| Crystal | Method | Remark | Work of separation per unit area [J/m2] |
|---|---|---|---|
| ZrSiO4(110) (I4_1/amd) on top of Cu2SiSe3(010) (Cc) | ML-r2SCAN+rVV10 | this method failed a lab check | 0.72 |